Estimated by a model fitted to DFT

MoC(10-10)/NbIr(101) interface by ML-estimated r²SCAN+rVV10 -> work of separation 5.2 J/m²
Fe(100)/Nb3B2(100) interface by ML-estimated r²SCAN+rVV10 -> work of separation 4.9 J/m²
Ti3InN(100)/TbZn(111) interface by ML-estimated r²SCAN+rVV10 -> work of separation 2.8 J/m²
NbSi2(0001)/Ti5Si3(0001) interface by ML-estimated r²SCAN+rVV10 -> work of separation 3.5 J/m²
Pt2Si(112)/NdGa2(10-11) interface by ML-estimated r²SCAN+rVV10 -> work of separation 2.9 J/m²
NdMg2(111)/HoRh(111) interface by ML-estimated r²SCAN+rVV10 -> work of separation 2.8 J/m²
P21/c Co2Al9(001) on Pm-3m HfIr3(100) by ML-estimated r²SCAN+rVV10 -> work of separation 7.5 J/m²
WC(10-10)/TaN(10-11) (P-6m2) interface by ML-estimated r²SCAN+rVV10 -> work of separation 5.1 J/m²
Yb(100)/YbIn(100) interface by ML-estimated r²SCAN+rVV10 -> work of separation 2.4 J/m²
CoPt(100)/ZnCN2(110) interface by ML-estimated r²SCAN+rVV10 (remark: this method failed a lab check: work of separation) -> work of separation 1.1 J/m²
R-3m LaCuO2(01-12) on Pnma TcP3(100) by ML-estimated r²SCAN+rVV10 -> work of separation 0.9 J/m²
Pm-3m CoGa(110) on Fm-3m Th(111) by ML-estimated r²SCAN+rVV10 -> work of separation 3.1 J/m²
Yb(111)/ZrC(100) interface by ML-estimated r²SCAN+rVV10 -> work of separation 2 J/m²
P4/mmm Ba2Nb5O9(001) on R-3m CuGaO2(01-12) by ML-estimated r²SCAN+rVV10 (remark: this method failed a lab check: work of separation) -> work of separation 1.3 J/m²
TaB2(10-11)/NiSi2(110) interface by ML-estimated r²SCAN+rVV10 -> work of separation 2.5 J/m²
HfSi(210)/Co2Si(100) interface by ML-estimated r²SCAN+rVV10 -> work of separation 4.1 J/m²
P4/mmm TiAl(101) on Fm-3m Co(110) by ML-estimated r²SCAN+rVV10 -> work of separation 4.7 J/m²
PtGe2(101)/ZrSiO4(100) interface by ML-estimated r²SCAN+rVV10 (remark: this method failed a lab check: work of separation) -> work of separation 0.8 J/m²
Er2O2Se(0001)/InGaO3(0001) interface by ML-estimated r²SCAN+rVV10 -> work of separation 1.3 J/m²
YNi2(110)/ZrIr3(100) interface by ML-estimated r²SCAN+rVV10 -> work of separation 4.9 J/m²
P-3m1 ZrTe2(0001) on R-3m CaCN2(01-12) by ML-estimated r²SCAN+rVV10 (remark: this method failed a lab check: work of separation) -> work of separation 0.3 J/m²
Ta5Ge3(101)/Al(111) interface by ML-estimated r²SCAN+rVV10 -> work of separation 2.8 J/m²
LuVO4(110)/Li2PdO2(011) interface by ML-estimated r²SCAN+rVV10 -> work of separation 0.5 J/m²
P-3m1 CaCd2P2(0001) on Fm-3m Rb2O(111) by ML-estimated r²SCAN+rVV10 -> work of separation 0.6 J/m²
P-6m2 MoC(10-10) on R-3m RbLuSe2(11-20) by ML-estimated r²SCAN+rVV10 (remark: this method failed a lab check: work of separation) -> work of separation 1 J/m²
TiO2(110) (brookite structure) covered by Mg(0001) by ML-estimated r²SCAN+rVV10 (remark: this method failed a lab check: a work of adhesion's change between two substrates) -> work of separation 1.5 J/m²
CoSi2(110)/hexagonal GaN(11-20) interface by ML-estimated r²SCAN+rVV10 (remark: this method failed a lab check: work of separation) -> work of separation 2.3 J/m²
K3P(0001)/PtS2(0001) interface by ML-estimated r²SCAN+rVV10 -> work of separation 0.6 J/m²
Mo3Ga(100)/FeNi3(100) interface by ML-estimated r²SCAN+rVV10 -> work of separation 5.2 J/m²
Sr3SnO(100)/WO3(001) interface by ML-estimated r²SCAN+rVV10 (remark: this method failed a lab check: work of separation) -> work of separation 2.9 J/m²
LaRh(010)/Ca(111) interface by ML-estimated r²SCAN+rVV10 -> work of separation 1.1 J/m²
IrSi(101)/Y2C(10-14) interface by ML-estimated r²SCAN+rVV10 -> work of separation 2.8 J/m²